# ML estimates for materials that may not exist (not simulated directly)

trigonal F$_6$WZn (space group P312, trigonal) / ML-HSE06 / α$_e$ 7.8 Å³ per formula unit
orthorhombic HgS$_4$Sb$_2$ (space group Pnma, orthorhombic) / ML-r2SCAN / θ$_D$ 179 K
triclinic CuHoO$_3$Ra (space group P$\bar{1}$, triclinic) / ML-r2SCAN / intensity of the strongest infrared line 709 km/mol
orthorhombic FeO$_7$RuY$_2$ (space group Imma, orthorhombic), at T = 300 K / ML-r2SCAN+U / lattice component of thermal conductivity (κ$_l$) 2.91 W/m·K
orthorhombic O$_3$SeZn$_4$ (space group Pmm2, orthorhombic) / ML-r2SCAN+rVV10 / vibrational free energy at 298 K 11 meV/atom
tetragonal Fe$_6$InNNi (space group I$\bar{4}$m2, tetragonal) / ML-r2SCAN / E$_{coh}$ per atom 4.42 eV/atom
orthorhombic LiO$_5$PTi / ML-r2SCAN shifted to the HSE06 gap / Abbe's number 33.4
triclinic C$_2$H$_7$CeO$_8$S (space group P$\bar{1}$, triclinic) / ML-r2SCAN+rVV10 / lowest energy among non-FM spin configurations, referenced to FM 0 meV per magnetic atom